Machine-learning estimates, not calculations

a gold (110)/Mo3Te4 (10-11) stack was studied in estimated r2SCAN+rVV10, where its interface separation energy equals 1.21 J m-2.
a NbIr3 (100)/Ag3Sn (100) stack was studied in estimated r2SCAN+rVV10, where its interface separation energy equals 3.56 J m-2.
Within estimated r2SCAN+rVV10, a scandium monosulfide (100)/lithium hydride (100) stack (remark: this method failed a lab check: work of separation) is found to have an interface separation energy of 0.28 J m-2.
a Mn2Au (110)/copper dialuminide (110) stack was studied in estimated r2SCAN+rVV10, where its interface separation energy equals 2.88 J m-2.
a rubidium iodate (11-20)/KTbS2 (10-14) stack was studied in estimated r2SCAN+rVV10, where its interface separation energy equals 0.44 J m-2.
Within estimated r2SCAN+rVV10, Fd-3m LaPt2(110) on P63mc ZnO(11-20) (remark: this method failed a lab check: work of separation) is found to have an interface separation energy of 2.14 J m-2.
F-43m AgI(100) on Ia-3 AgSbF6(100) was studied in estimated r2SCAN+rVV10, where its interface separation energy equals 0.45 J m-2.
Within estimated r2SCAN+rVV10, a SrNbO3 (010)/CZTSe (100) stack (remark: this method failed a lab check: work of separation) is found to have an interface separation energy of 1.42 J m-2.
Within estimated r2SCAN+rVV10, an YRh2 (110)/scandium dodecaboride (100) stack is found to have an interface separation energy of 3.99 J m-2.
a cesium chloride (110)/ilmenite-type calcium stannate (01-12) stack was studied in estimated r2SCAN+rVV10, where its interface separation energy equals 0.61 J m-2.
iridium (001) deposited on Ti-terminated calcium titanate (010) was studied in estimated r2SCAN+rVV10 (remark: this method failed a lab check: a work of adhesion's change between two substrates), where its work of interfacial separation per unit area equals 2.13 J m-2.
Within estimated r2SCAN+rVV10, Pm-3n V3Sb(100) on P6/mmm CoSn(20-21) is found to have an interface separation energy of 3.13 J m-2.
Within estimated r2SCAN+rVV10, P42/mnm Ti2N(111) on P4/mmm CoPt(101) is found to have an interface separation energy of 4.46 J m-2.
Within estimated r2SCAN+rVV10, Im-3m Ta(111) on P6/mmm YSi2(10-10) is found to have an interface separation energy of 4.06 J m-2.
a ruthenium diboride (001)/molybdenum disilicide (101) stack was studied in estimated r2SCAN+rVV10, where its interface separation energy equals 3.75 J m-2.
Within estimated r2SCAN+rVV10, Fm-3m Mg2Ge(110) on I4/mcm RbN3(001) is found to have an interface separation energy of 0.66 J m-2.